Machine-learning estimates, not calculations

compound  theory  remark  result
P42/mnm CoGa3(111) on I4/mmm WSi2(110)  ML-r2SCAN+rVV10  -  ideal work of separation (W_sep) 2.7 J/m2
Ti₅Al₂C₃ (0001) [R-3m] on a TcP₃ (100) [Pnma] substrate  ML-r2SCAN+rVV10  this method failed a lab check: work of separation  ideal work of separation (W_sep) 4.9 J/m2
Fm-3m NaBr(100) on I4/mmm Rb2CaH4(001)  ML-r2SCAN+rVV10  -  ideal work of separation (W_sep) 0.2 J/m2
Ta₃AlC₂ (0001) [P6₃/mmc] on a Zr₅Al₃C (0001) [P6₃/mcm] substrate  ML-r2SCAN+rVV10  -  ideal work of separation (W_sep) 4.4 J/m2
P42/mnm IrO2(110) on Pm-3n V3Sn(100)  ML-r2SCAN+rVV10  -  ideal work of separation (W_sep) 4.4 J/m2
Li₃PO₄ (010) with a Sn (100) overlayer  ML-r2SCAN+rVV10  this method failed a lab check: a work of adhesion's change between two substrates  separation work 0.3 J/m2
Ti₃Al (20-21) [P6₃/mmc] on a Ho (10-10) [P6₃/mmc] substrate  ML-r2SCAN+rVV10  -  ideal work of separation (W_sep) 2.9 J/m2
Ni₃N (0001) [P6₃22] on a TiB₂ (10-11) [P6/mmm] substrate  ML-r2SCAN+rVV10  -  ideal work of separation (W_sep) 4.5 J/m2